Rough figures, taken from calculations and perturbed at random

Calculations on the 1NN complex of a single Mg atom replacing Ga with Cd at a site normally held by Ga in wurtzite GaN (space group P63mc) with approximate HSE06 yield a binding energy of the -1 complex of -0.13 eV.
With approximate HSE06, we obtain for B substituting for Si in the first coordination shell of the Mg-on-Si substitution in β-Si3N4 a -2/-3 level below the conduction band minimum of 3.02 eV.
Calculations on sulfur in place of one carbon atom next to a C_i interstitial in 4H-SiC (space group P63mc) with approximate HSE06 yield a charge-conserving binding energy for S_C(+2) + C_i(-1) → S_C–C_i(+1) of 0.93 eV.
Calculations on substitutional Si on the Al sublattice next to the O vacancy in θ-Al2O3 with approximate HSE06 (remark: Si_Al–v_O(+3) has rearranged away from the named sites) yield an association energy for Si_Al(+1) + v_O(+2) → Si_Al–v_O(+3) of -0.64 eV.